Estimated by a model fitted to DFT

| Crystal | Symmetry | System | Functional | Remark | Result |
|---|---|---|---|---|---|
| HfO2 | Pca21 | 1NN complex of the Si_Hf substitutional defect with a single Re atom replacing Hf | estimated HSE06 | shallow levels aren't counted | -6/-7 ionization level above the VBM 5.83 eV |
| 4H-SiC | - | Mg_Si-Si_C complex | ML-predicted HSE06 | shallow levels aren't counted | +2/0 ionization level above the VBM 0.92 eV |
| hafnon, HfSiO4 | - | one S atom in place of a host O atom adjacent to the Mo-on-Hf substitution | estimated HSE06 | shallow levels aren't counted | ε(0/-1) − E_V 4.85 eV |
| cubic BN | - | Ta on B's site next to interstitial Cr | ML-predicted HSE06 | shallow levels aren't counted | -1/-2 ionization level above the VBM 5.69 eV |
| bulk 2H-MoS2 | - | complex of substitutional Ga on the Mo sublattice and a Mg_Mo substitution | ML-predicted HSE06 | shallow levels aren't counted | location of ε(0/-1) above the valence band edge 0.24 eV |
| bulk 2H-WS2 | - | W at an interstitial site directly beside Al at a site normally held by W | ML-predicted HSE06 | shallow levels aren't counted | position of the 0/-1 level above the VBM 0.43 eV |
| wurtzite AlN | - | Ga-on-N substitution as a nearest neighbour of Ga occupying one Al site | ML-predicted HSE06 | shallow levels aren't counted | ε(+3/+2) above the valence band maximum 0.94 eV |
| bixbyite In2O3 | Ia-3 | Fe on In's site next to Nb on In's site | surrogate HSE06 | shallow levels aren't counted | +2/+1 level relative to the VBM 1.59 eV |
| beta-Si3N4 | P63/m | P on Si's site next to Sn on Si's site | surrogate HSE06 | shallow levels aren't counted | location of ε(-1/-3) above the valence band edge 4.81 eV |
| Si-I | - | Pt atom occupying a Si site paired with an extra, interstitial Ni atom | surrogate HSE06 | shallow levels aren't counted | location of ε(+1/0) above the valence band edge 0.25 eV |
| bulk 2H-WSe2 | - | H_i-Se_i complex | surrogate HSE06 | shallow levels aren't counted | location of ε(+1/0) above the valence band edge 1.14 eV |
| ZrSiO4 | I41/amd | Cd_Si-P_Si pair | estimated HSE06 | shallow levels aren't counted | transition level above valence band (-1/-3) 6.06 eV |
| rock-salt MgO | - | interstitial C beside Ge at a Mg site | estimated HSE06 | shallow levels aren't counted | transition level above valence band (+4/+3) 1.48 eV |
| monoclinic ZrO2 | - | nearest-neighbour configuration of one As atom in place of a host O atom and Fe occupying one Zr site | ML-estimated HSE06 | shallow levels aren't counted | thermodynamic charge transition level (+6/+5) from the valence band 0.82 eV |
| HfZrO4 | Pc | As at a site normally held by O and a single Hf vacancy side by side, an ordered alloy | ML-estimated HSE06 | shallow levels aren't counted | transition level above valence band (-3/-5) 3.72 eV |
| diamond (C) | - | complex of Mo replacing a C atom and P at a C site | surrogate HSE06 | shallow levels aren't counted | (+1/0) level measured from the valence band maximum 3.3 eV |
| quartz-type GeO2 | - | Y occupying one Ge site with Ca on the Ge sublattice as its nearest neighbour | surrogate HSE06 | shallow levels aren't counted | 0/-1 level, VBM-referenced 2.25 eV |
| β-Ga2O3 | - | Mo atom occupying a Ga site paired with a missing Ga atom | estimated HSE06 | shallow levels aren't counted | thermodynamic charge transition level (+1/0) from the valence band 1.22 eV |
| SiGe, ordered as zinc blende (the real alloy is random) | - | S at a site normally held by Si in the first coordination shell of one Ba atom in place of a host Ge atom | surrogate HSE06 | shallow levels aren't counted | transition level above valence band (+1/0) 0.4 eV |
| rutile SnO2 | - | nearest-neighbour pair of C at a site normally held by O and the Al-on-Sn substitution | estimated HSE06 | shallow levels aren't counted | E(+3/+1) − E_VBM 2.03 eV |
| cubic BAs | F-43m | complex of C substituting for As and the Cl interstitial at nearest-neighbour separation | ML-HSE06 | shallow levels aren't counted | ε(0/-1) above the valence band maximum 1.53 eV |
| wurtzite GaN | - | interstitial Mn atom immediately neighbouring P at a site normally held by Ga | estimated HSE06 | shallow levels aren't counted | position of the +4/+3 level above the VBM 0.72 eV |
| α-Al2O3 | - | C substituting for Al directly beside Te on the O sublattice | ML-HSE06 | shallow levels aren't counted | +3/+1 ionization level above the VBM 1.55 eV |
| rhombohedral perovskite LaAlO3 | - | single Hf atom replacing Al with the W_La substitutional defect as its nearest neighbour | ML-estimated HSE06 | shallow levels aren't counted | position of the +2/+1 level above the VBM 3.93 eV |